Compound, Space group, Functional, Surface energy γ [J m-2]
(011) Y11Rh20SbO48 surface, F222, ML-DFT (r2SCAN), 1.64
(10-11) Ce2CH2 surface, P-3m1, ML-DFT-PBEsol, 0.91
(110) AlHfTaO6 surface, Pbcn, ML-DFT (r2SCAN), 1.44
(10-10) Nb9As2Te10 surface, P-62m, ML-DFT (r2SCAN), 0.75